Learned estimates of DFT results for possibly hypothetical materials (not first-principles results).

With ML-QSGW, we obtain for Ca2 Nb1 O6 Y1 (#12) a predicted bandgap energy of 6.64 eV. With ML-r2SCAN, we obtain for Bi1 K4 O8 Y3 (#166) a bulk modulus K of 88 GPa. With ML-r2SCAN, we obtain for Ga1 Mg1 S4 Y1 (#74) (at a temperature of 300 K) an isotopically pure lattice thermal conductivity of 6.2 W m-1 K-1. Calculations on P63/mmc Hf(10-11) on Pmc21 AlInN2(100) [wurtzite (11-20)], fit 2 with ML-r2SCAN+rVV10 (remark: this method failed a lab check) yield a work per unit area to separate the interface into two free surfaces of 3.98 J m⁻².